Machine-learning estimates, not calculations

Formula	Theory	Remark	Work of separation [J/m²]
P-3m1 MgCl2 (0001) covered by P2_1/m HfS3 (001)	ML-r2SCAN+rVV10	-	0.2
Cmcm Al2TiO5 (010) covered by Pnma CoB (110)	ML-r2SCAN+rVV10	this method failed a lab check: work of separation	1.37
P6_3/mmc Sm (0001) covered by I4/mmm Gd2BiO2 (101)	ML-r2SCAN+rVV10	-	2
CuAu(101) on B-ended MoB2(0001) (rhombohedral MoB2 structure)	ML-r2SCAN+rVV10	this method has passed no lab check, and failed one on pairs that react	2.59